## CuHfKTe3 (Cmcm)
ML-HSE06 results
predicted electronic band gap: 0.33 eV

## Be3CdTe4 (I-42m)
ML-DD-r²SCANH with spin-orbit coupling results
predicted electronic band gap: 2.79 eV

## Bi5InMnSr2 (Cmc21)
ML-HSE06 results
predicted electronic band gap: 0.00 eV

## CuTeSCl (P21/c)
ML-HSE06 results
predicted electronic band gap: 1.99 eV

## F6InRhZn (P312)
ML-HSE06 results
predicted electronic band gap: 3.63 eV

## BiIO2Ra (I41/amd)
ML-HSE06+D3 results
predicted electronic band gap: 3.39 eV

## Co2KO6 (C2/c)
ML-HSE06 results
predicted electronic band gap: 1.79 eV

## InPdP (Pnma)
ML-HSE06 results
predicted electronic band gap: 0.00 eV

## AlO14P2Sb3 (P1)
ML-DD-RSH-CAM with spin-orbit coupling results
predicted electronic band gap: 6.33 eV

## ZnMoS4 (I-4)
ML-HSE06 results
predicted electronic band gap: 1.39 eV

## C5H4ClNO2 (P212121)
ML-HSE06 results
predicted electronic band gap: 4.05 eV

## BrLaSi (P-3m1)
ML-HSE06 results
predicted electronic band gap: 0.00 eV

## CrLa2ScSe6 (P21/c)
ML-HSEsol results
predicted electronic band gap: 1.28 eV

## Na2Cd3S6 (C2)
ML-HSE06 results
predicted electronic band gap: 2.21 eV

## Ag4AsNaO (C2)
ML-HSE06 results
predicted electronic band gap: 0.04 eV

## Ag3BeOTe (P21)
ML-HSE06+D3 results
predicted electronic band gap: 0.08 eV

## InAlWO6 (Cm)
ML-HSE06 results
predicted electronic band gap: 3.90 eV

## BaCu2S3Sr (P21)
ML-HSE06 results
predicted electronic band gap: 2.33 eV

## Mg2GaVN4 (Pmn21)
ML-GW (G0W0@r²SCAN) results
predicted electronic band gap: 3.81 eV

## AlO12P3RbV (Cc)
ML-HSE06 results
predicted electronic band gap: 3.07 eV

## K2Mn3Cl8 (C2/m)
ML-HSE06 results
predicted electronic band gap: 5.15 eV

## K2P2S7Sc (C2/c)
ML-HSE06 results
predicted electronic band gap: 3.21 eV

## ScTe6Y (Pmmn)
ML-HSE06 results
predicted electronic band gap: 0.00 eV

## B9Eu2NaO22Si2Sr (R3c)
ML-HSE06 results
predicted electronic band gap: 3.43 eV

## Bi2NiO6Pt (R3)
ML-HSE06 results
predicted electronic band gap: 2.62 eV

## As2LaNi (I-4m2)
ML-HSE06 results
predicted electronic band gap: 0.00 eV

## BiRb2S4Y (P2/m)
ML-HSE06 results
predicted electronic band gap: 2.75 eV

## Na4Ga3Si3O12Br (P-43n)
ML-HSE06 results
predicted electronic band gap: 5.64 eV

## SrMg5Sb4 (P-3m1)
ML-HSE06 results
predicted electronic band gap: 0.96 eV

## S3V2 (P-4m2)
ML-HSE06 results
predicted electronic band gap: 0.89 eV

## K2MgSnTe4 (I-42m)
ML-HSE06 results
predicted electronic band gap: 1.61 eV

## C8H12FN7O3 (P-1)
ML-HSE06 with spin-orbit coupling results
predicted electronic band gap: 4.38 eV